A fitted model's guesses for known or invented materials.

With ML-r²SCAN+rVV10, we obtain for C12H11Br2HgN3O2 (space group P-1) an energy offset between the first and second valence bands of 0.058 eV.